crystal	space group	system	functional	remark	result
YbWO$_4$Br	#2	-	ML-r2SCAN and HSE06	-	static dielectric constant 9.5
Rb$_4$B$_9$Se$_9$	#2	interstitial selenium (Se$_\text{i}$)	ML-HSE06 hybrid DFT	further charges may be stable	transition level above valence band (+1/0) 0.33 eV